# Neural-network predictions for materials that may not exist

Calculations on amorphous Tl85Si8Sn7 oxide with ML-r2SCAN+rVV10 (remark: a learned potential made the glass) yield a mass per unit volume of 7.48 g/cm^3.
Calculations on glassy SnO₂-Ga₂O₃-In₂O₃-HfO₂ (molar ratio 55.7:17.7:8.9:17.7) with ML-r2SCAN+rVV10 (remark: a learned potential made the glass) yield a mass per unit volume of 6.77 g/cm^3.
Calculations on melt-quenched amorphous Fe₅₈Cr₂₇B₉Si₆ with ML-r2SCAN (remark: a learned potential made the glass) yield a mass per unit volume of 6.98 g/cm^3.
Calculations on glassy TiO₂-WO₃-Nb₂O₅ (molar ratio 43:40.7:16.3) with ML-r2SCAN+rVV10 (remark: a learned potential made the glass) yield a mass per unit volume of 4.63 g/cm^3.